# Output of a DFT surrogate for possibly hypothetical materials (not simulated directly)

tetragonal Mg2Pt5Pd (I4mm, no. 107) / ML-r²SCAN / least unscreened plasma energy over polarisations 3.7 eV
La2Zr3Ti12Ga37Cu4 (P4/nmm) / ML-r²SCAN / least unscreened plasma energy over polarisations 1.6 eV
orthorhombic Sr2CuIn (Cmce, no. 64) / ML-r²SCAN / least unscreened plasma energy over polarisations 2.1 eV
trigonal La2Cu3SbAs3 (P312, no. 149) / ML-r²SCAN / least unscreened plasma energy over polarisations 1.0 eV
orthorhombic La5Sn2Ge2 (Cmce, no. 64) / ML-r²SCAN / least unscreened plasma energy over polarisations 1.1 eV
monoclinic Y2ScHfP4 (P2/m, no. 10) / ML-r²SCAN / least unscreened plasma energy over polarisations 4.2 eV
ScCuSb (P63/mmc) / ML-r²SCAN / least unscreened plasma energy over polarisations 1.6 eV
tetragonal SrNiBi2 (P4/nmm, no. 129) / ML-r2SCAN+rVV10 / least unscreened plasma energy over polarisations 1.5 eV
orthorhombic Sr3CoGa (Pmmn, no. 59) / ML-r²SCAN / least unscreened plasma energy over polarisations 1.2 eV
Ca3MgPd3 (Cmcm) / ML-r²SCAN / least unscreened plasma energy over polarisations 3.5 eV
triclinic SrYZr2Al2 (P-1, no. 2) / ML-r²SCAN / least unscreened plasma energy over polarisations 1.5 eV
hexagonal CoMgSi (P-62m, no. 189) / ML-r²SCAN / least unscreened plasma energy over polarisations 2.5 eV
tetragonal ScCuSn5 (P4/mmm, no. 123) / ML-r²SCAN / least unscreened plasma energy over polarisations 5.2 eV
tetragonal Ba2RhPt3Sn4 (P-4m2, no. 115) / ML-r²SCAN / least unscreened plasma energy over polarisations 2.3 eV
tetragonal Ta2Ru5B2As (P4/mbm, no. 127) / ML-r²SCAN / least unscreened plasma energy over polarisations 1.7 eV
NiPd2Si2 (I4/mmm) / ML-r²SCAN / least unscreened plasma energy over polarisations 4.6 eV
hexagonal Sn2Co3Ir (P63/mmc, no. 194) / ML-r²SCAN / least unscreened plasma energy over polarisations 2.4 eV
cubic V12CuAl3 (Fm-3, no. 202) / ML-r²SCAN / least unscreened plasma energy over polarisations 2.0 eV
tetragonal YbLi4P3 (P4/mmm, no. 123) / ML-r²SCAN / least unscreened plasma energy over polarisations 1.0 eV
orthorhombic Y2CdAs (Amm2, no. 38) / ML-r²SCAN / least unscreened plasma energy over polarisations 1.9 eV
monoclinic Ta8NbFe2 (C2/m, no. 12) / ML-r²SCAN / least unscreened plasma energy over polarisations 3.2 eV
orthorhombic CaSrZn4 (Immm, no. 71) / ML-r²SCAN / least unscreened plasma energy over polarisations 4.7 eV
K2Ta3Ti3CuSi4 (Amm2) / ML-r²SCAN / least unscreened plasma energy over polarisations 1.1 eV
orthorhombic Y6PtAg5 (Cmmm, no. 65) / ML-r²SCAN / least unscreened plasma energy over polarisations 4.1 eV